| crystal | symmetry | functional | intrinsic resistivity at 300 K [μΩ-cm] |
|---|---|---|---|
| Ni2PtGe | P4/mmm | ML-PBEsol+SOC | 32.3 |